Calculated results with some random noise added

The point defect Zr_Si in beta-Si3N4 was studied in approximate HSE06 hybrid DFT, where its E_CBM - E(0/-) equals 1.13 eV.
Within approximate HSE06 hybrid DFT, the point defect V_Al in α-Al2O3 (space group R-3c, #167) (remark: v_Al can rearrange into a lower defect) is found to have an E(-/2-) - E_VBM of 1.58 eV.
A Zn_Ga-Sn_Ga pair in GaN was studied in approximate HSE06 hybrid DFT, where its association energy (positive means attraction) for neutral defects equals 4.13 eV.
S hopping between interstitial positions in hexagonal La2O3 (doubly positive) was studied in approximate HSE06 hybrid DFT, where its migration energy for two-dimensional diffusion in the (0 0 1) plane equals 1 eV.
Within approximate HSE06 hybrid DFT, Sn on Si's site next to interstitial O in alpha-quartz SiO2 (space group P3221) is found to have an association energy (positive means attraction) for (Sn_Si-O_i)^2- formed from Sn_Si^0 + O_i^2- of 0.76 eV.
Within approximate HSE06 hybrid DFT, a Zr_Hf-Ta_Hf pair in HfO2 (space group Pca21, #29) is found to have an E(-/3-) - E_VBM of 5.48 eV.
As on Si's site next to interstitial H in zinc-blende SiGe (space group F-43m) (an ordered alloy) was studied in approximate HSE06 hybrid DFT (remark: As_Si–H_i(0) can rearrange into a lower defect; As_Si–H_i can rearrange into a lower defect), where its association energy (positive means attraction) for n-type limit, E_F = E_c equals 0.15 eV.
Within approximate HSE06 hybrid DFT, Ar migration by the interstitial mechanism in InGaAs2 (space group P-4m2) (ordered zinc-blende, charge 0) (remark: In r2SCAN, at the highest saddle, a mostly filled level lies 0.19 eV above the host's conduction edge, so with that method's gap the defect may not hold this charge there) is found to have a migration energy for two-dimensional diffusion in the (0 0 1) plane of 1.29 eV.
Li on Ga's site next to Zr on Ga's site in beta-Ga2O3 (space group C2/m) was studied in approximate HSE06 hybrid DFT, where its E(2+/+) - E_VBM equals 0.43 eV.
Within approximate r2SCAN meta-GGA, Ge hopping between interstitial positions in Si (doubly positive) (remark: In r2SCAN, at the highest saddle, a mostly empty level lies below the host's valence edge, so the defect may not quite hold this charge there) is found to have an E_m (3D) of 1.69 eV.
An Y_Ca-Na_Ca pair in cubic CaF2 was studied in approximate HSE06 hybrid DFT (remark: the host may rearrange around Na_Ca–Y_Ca(-2)), where its E(0/2-) - E_VBM equals 9.03 eV.
Migration of the In_Ge–V_Ge pair in Ge (singly negative) was studied in approximate r2SCAN meta-GGA (remark: At the lowest form or the saddle a carrier is only weakly bound, and spreads over much of the supercell), where its E_m (3D) equals 1.26 eV.
Within approximate r2SCAN meta-GGA, Mg migration by the interstitial mechanism in WSe2 (space group P63/mmc) (bulk 2H, charge +2) is found to have a migration energy for two-dimensional diffusion in the (0 0 1) plane of 1.56 eV.
Within approximate HSE06 hybrid DFT, a S_C-S_C pair in 4H-SiC is found to have an association energy (positive means attraction) for (S_C-S_C)^0 formed from S_C^0 + S_C^0 of -0.02 eV.
N on O's site next to P on Si's site in ZrSiO4 (space group I41/amd) was studied in approximate HSE06 hybrid DFT, where its association energy (positive means attraction) for neutral defects equals 4.5 eV.
A V_Ga-Be_Ga pair in GaSb was studied in approximate HSE06 hybrid DFT (remark: Be_Ga–v_Ga(-1) may not be converged), where its association energy (positive means attraction) for (Be_Ga-V_Ga)^- formed from Be_Ga^- + V_Ga^- + h⁺ equals 0.09 eV.
Within approximate HSE06 hybrid DFT, a V_Hf-P_Si pair in hafnon (HfSiO4) (remark: P_Si–v_Hf can rearrange into a lower defect; v_Hf(-4) may not be converged) is found to have an association energy (positive means attraction) for (P_Si-V_Hf)^3- formed from P_Si^+ + V_Hf^4- of 1.74 eV.
Within approximate r2SCAN meta-GGA, migration of the Ta_Mo–V_Mo pair in Mo is found to have an E_m (3D) of 1.67 eV.
A V_P-Mg_In pair in InP was studied in approximate HSE06 hybrid DFT, where its association energy (positive means attraction) for n-type limit, E_F = E_c equals 0.11 eV.
A V_Zn-N_Te pair in ZnTe was studied in approximate HSE06 hybrid DFT (remark: N_Te–v_Zn can rearrange into a lower defect), where its association energy (positive means attraction) for neutral defects equals 0.62 eV.
The point defect La_Zr in ordered Hf0.5Zr0.5O2 (space group Pc, #7) (ordered alloy) was studied in approximate HSE06 hybrid DFT, where its E(0/-) - E_VBM equals 0.72 eV.
Within approximate HSE06 hybrid DFT, a Li_Al-Be_Al pair in AlN is found to have an association energy (positive means attraction) for (Be_Al-Li_Al)^2- formed from Be_Al^- + Li_Al^- of 0.49 eV.
Within approximate r2SCAN meta-GGA, He migration by the interstitial mechanism in TiO2 (space group P42/mnm) (rutile, charge 0) is found to have an E_mig along [0 0 1] of 0.64 eV.
Within approximate HSE06 hybrid DFT, a S_C-Mg_C pair in C (space group Fd-3m, #227) is found to have an E(0/2-) - E_VBM of 5.15 eV.